Machine-learning estimates (not calculations).

ML-r²SCAN with HSE06 band edges run on GaAlP2 (P-4m2), nickel-on-gallium substitution (Ni(Ga)) (remark: further charges may be stable) finished: E(0/−) - E_VBM = 0.90 eV
ML-r²SCAN with HSE06 band edges run on AgCuIn2S4 (I-42m), fluorine-on-sulfur substitution (F(S)) (remark: further charges may be stable) finished: E(0/−) - E_VBM = 1.08 eV
ML-HSE06 hybrid DFT run on TaRuSb (F-43m), O on Sb's site (remark: further charges may be stable) finished: E(0/−) - E_VBM = 0.58 eV
ML-HSE06 hybrid DFT run on LaTmS3 (Pnma), Br on S's site (remark: further charges may be stable; 4f levels left out) finished: E(0/−) - E_VBM = 2.47 eV
ML-r²SCAN+rVV10 with HSE06 band edges run on Cu2AlBSe4 (P-4m2), molybdenum-on-copper substitution (Mo(Cu)) (remark: further charges may be stable) finished: E(0/−) - E_VBM = 1.38 eV
ML-HSE06 hybrid DFT run on MgHg2Se3 (Imm2), Sc on Mg's site (remark: further charges may be stable) finished: E(0/−) - E_VBM = 1.34 eV
ML-r²SCAN+rVV10 with HSE06 band edges run on Ag2Al2Te3S (C2), missing tellurium atom (v(Te)) (remark: further charges may be stable) finished: E(0/−) - E_VBM = 1.32 eV
ML-HSE06 hybrid DFT run on NaBaScMoO6 (F-43m), K on Ba's site (remark: further charges may be stable) finished: E(0/−) - E_VBM = 0.47 eV
ML-HSE06 hybrid DFT run on YOF (P4/nmm), vanadium-on-yttrium substitution (remark: further charges may be stable) finished: E(0/−) - E_VBM = 3.99 eV
ML-r²SCAN with HSE06 band edges run on Ca2ZnN2 (I4/mmm), cobalt-on-zinc substitution (Co(Zn)) (remark: further charges may be stable) finished: E(0/−) - E_VBM = 1.24 eV
ML-HSE06 hybrid DFT run on SrLaMgTaO6 (Pc), lithium-on-strontium substitution (Li(Sr)) (remark: further charges may be stable) finished: E(0/−) - E_VBM = 0.78 eV
ML-DD-RSH-CAM run on Tl2Ca2US6 (C2/m), missing calcium atom (v(Ca)) (remark: further charges may be stable) finished: E(0/−) - E_VBM = 0.60 eV
ML-r²SCAN+rVV10 with HSE06 band edges run on CdSnAsP (I2_12_12_1), aluminum-on-tin substitution (Al(Sn)) (remark: further charges may be stable) finished: E(0/−) - E_VBM = 0.01 eV
ML-HSE06 hybrid DFT run on Ca3GeO (Imma), Ca vacancy (remark: further charges may be stable) finished: E(0/−) - E_VBM = 0.00 eV
ML-r²SCAN with HSE06 band edges run on Li2PdO2 (Immm), missing oxygen atom (v(O)) (remark: further charges may be stable) finished: E(0/−) - E_VBM = 2.47 eV
ML-DD-RSH-CAM run on Ga3AlO6 (R-3), germanium-on-aluminum substitution (Ge(Al)) (remark: further charges may be stable) finished: E(0/−) - E_VBM = 6.64 eV
ML-r²SCAN with HSE06 band edges run on SrGe2O5 (P-1), germanium interstitial (Ge(i)) (remark: further charges may be stable) finished: E(0/−) - E_VBM = 3.89 eV
ML-r²SCAN with HSE06 band edges run on InF3 (R-3c), manganese-on-indium substitution (Mn(In)) (remark: further charges may be stable) finished: E(0/−) - E_VBM = 4.79 eV
ML-HSE06 hybrid DFT run on Cu2ScGaO4 (P-3m1), boron-on-oxygen substitution (B(O)) (remark: further charges may be stable) finished: E(0/−) - E_VBM = 1.38 eV
ML-HSE06 hybrid DFT run on Ag2ZnSiO4 (Pmn2_1), missing silicon atom (v(Si)) (remark: further charges may be stable) finished: E(0/−) - E_VBM = 1.28 eV
ML-DD-RSH-CAM run on NbS4 (C2/c), F on S's site (remark: further charges may be stable) finished: E(0/−) - E_VBM = 0.59 eV
ML-HSE06 hybrid DFT run on Y11H2O16 (C2/m), missing oxygen atom (v(O)) (remark: further charges may be stable) finished: E(0/−) - E_VBM = 3.53 eV
ML-HSE06 hybrid DFT run on AgCd2GaS4 (I-42m), Cd on Ga's site (remark: further charges may be stable) finished: E(0/−) - E_VBM = 0.28 eV
ML-HSE06 hybrid DFT run on BaZrS3 (Pnma), tin-on-zirconium substitution (Sn(Zr)) (remark: further charges may be stable) finished: E(0/−) - E_VBM = 1.77 eV
ML-HSE06 hybrid DFT run on Ti7SiTe42P14S (Fdd2), P vacancy (remark: further charges may be stable) finished: E(0/−) - E_VBM = 0.58 eV
ML-r²SCAN with HSE06 band edges run on BiTeO4 (C2), carbon-on-oxygen substitution (C(O)) (remark: further charges may be stable) finished: E(0/−) - E_VBM = 2.36 eV
ML-HSE06 hybrid DFT run on CaTe2O5 (P2_1/c), hydrogen-on-oxygen substitution (H(O)) (remark: further charges may be stable) finished: E(0/−) - E_VBM = 3.26 eV
ML-HSE06 hybrid DFT run on Ba3BN3 (P4/mmm), Be on B's site (remark: further charges may be stable) finished: E(0/−) - E_VBM = 0.03 eV
ML-r²SCAN with HSE06 band edges run on YAl3(BO3)4 (R32), nitrogen-on-oxygen substitution (N(O)) (remark: further charges may be stable) finished: E(0/−) - E_VBM = 2.91 eV
ML-r²SCAN+rVV10 with HSE06 band edges run on UReO6 (P2_1/m), oxygen interstitial (O(i)) (remark: further charges may be stable) finished: E(0/−) - E_VBM = 1.33 eV
ML-r²SCAN with HSE06 band edges run on Mg4ZrN4 (P-1), carbon-on-nitrogen substitution (C(N)) (remark: further charges may be stable) finished: E(0/−) - E_VBM = 1.29 eV